Estimates, from a fitted model

For each compound: ML-estimated shear modulus G [GPa]; ML-estimated Young's modulus [GPa]
Dy<sub>2</sub>BaAl<sub>2</sub>O<sub>7</sub> is 96 233
Zr<sub>3</sub>AlCN (P6<sub>3</sub>/mmc, no. 194) is 113 273
LaMn is 17.6 44.7
CrSbSe<sub>4</sub> is 18.9 46.6
LuNi is 33.7 94
Ba2ErAlS5 is 28.7 72
KAlGe<sub>3</sub>O<sub>8</sub> is 34.6 90
YbAlCu2 is 37.0 96